{"compound": "amorphous 34.7Al2O3-61.1SiO2-4.2B2O3 (mol%)", "method": "ML-r2SCAN with HSE06's shift", "remark": "a learned potential made the glass; this method failed a lab check", "predicted Tauc gap [eV]": 6.33}
{"compound": "a-B28C35H37 (ρ = 2.014 g/cm³)", "method": "ML-r2SCAN+rVV10", "remark": "a learned potential made the glass", "per-atom formation energy [eV/atom]": 0.21}